Properties predicted by machine learning for real and hypothetical materials:

ML-PBEsol predicts that Zr5Si3 (P63/mcm, No. 193) has a resistivity ρ at 300 K of 39.0 μΩ-cm.
ML-r2SCAN gives the (112) surface plane of Mn3Pd4Al (I4/mmm, No. 139) a surface formation energy of 1.69 J/m².